Surrogate-model predictions

Within surrogate HSE06 hybrid DFT, the hydrogen interstitial adjacent to hafnium-site phosphorus in monoclinic hafnium dioxide [P2_1/c, #14] is found to have a pair binding energy for (P(Hf)-H(i)) (q = +2) formed from P(Hf) (q = +1) + H(i) (q = +1) (energy released on pairing) of 0.51 eV.